{"formula": "a-Se0.84Ga0.09Ge0.07", "xc": "an ML model of a learned potential", "density [g/cm³]": 4.17}
{"formula": "amorphous aluminum silicon yttrium oxynitride (Al0.42Si0.38Y0.2O1.566N0.082)", "xc": "an ML model of a learned potential", "density [g/cm³]": 3.18}
{"formula": "a-Se0.28Ga0.25Ge0.24Te0.23", "xc": "an ML model of a learned potential", "density [g/cm³]": 4.91}
{"formula": "a-Ga0.61Sr0.39O1.31", "xc": "an ML model of a learned potential", "density [g/cm³]": 4.26}